* MgGaCoW3O13 [C2/c]: ML-r2SCAN+U shifted to the HSE06 gap energy at which direct absorption first reaches 1 per micrometre 3.88 eV